Estimated by a model fitted to DFT

At the ML-predicted HSE06 hybrid DFT level, Te on O's site next to interstitial Cl in alpha-Al2O3 in R-3c (remark: shallow levels aren't counted) shows a (+4/+5) transition level above the valence band of 0.19 eV.
At the ML-HSE06 hybrid DFT level, Al on Hf's site next to Ca on Hf's site in HfO2 in Pca21 (remark: shallow levels aren't counted) shows a (0/+1) donor level above the valence band of 0.69 eV.